Compound & Symmetry & Case & Functional & Energy to exchange two nearby atoms [eV] \\
\hline
CuPt2Ba6 & C2/m, monoclinic & interchange of one Cu atom and one Pt atom, charge: 0 & ML-DFT-r2SCAN & 0.20 \\
ZrLa3N4 & P2/c, monoclinic & interchange of one La atom and one Zr atom, charge: 0 & ML-DFT-r2SCAN & -0.19 \\
ScAs2 & C2/c & Sc and As on each other's sites, charge: 0 & ML-DFT-r2SCAN & 3.23 \\
Os2TaTe2 & I222, orthorhombic & interchange of one Os atom and one Ta atom, charge: 0 & ML-r²SCAN+rVV10 & 1.86 \\